Estimates for ideal, clean interfaces

Crystal & Theory & Remark & Result \\
\hline
hexagonal Ti2AlC (0001) on cubic NbC (100) & ML-estimated r²SCAN+rVV10 & - & interface separation energy 4.1 J m-2 \\
MoSi2-type OsAl2 (001) on orthorhombic CaSO4 (010) & ML-estimated r²SCAN+rVV10 & - & interface separation energy 0.9 J m-2 \\
W(110) on ZrSiO4(101) (zircon structure) & ML-estimated r²SCAN+rVV10 & this method failed a lab check: a work of adhesion's change between two substrates & work of interfacial separation per unit area 1.7 J m-2 \\
half-Heusler LiZnP (110) on rhombohedral GaF3 (10-14) & ML-estimated r²SCAN+rVV10 & - & interface separation energy 1.1 J m-2 \\
Cmcm CrB(111) on I4/mmm Mn2Au(110) & ML-estimated r²SCAN+rVV10 & - & interface separation energy 3.3 J m-2 \\
I-42d CuAlTe2(001) on F-43m InAs(100) & ML-estimated r²SCAN+rVV10 & - & interface separation energy 1.8 J m-2 \\
Fm-3m Th(100) on Pnnm Ti2Se(110) & ML-estimated r²SCAN+rVV10 & - & interface separation energy 2.7 J m-2 \\
cubic HoTe (100) on orthorhombic PtSi (011) & ML-estimated r²SCAN+rVV10 & - & interface separation energy 1.6 J m-2 \\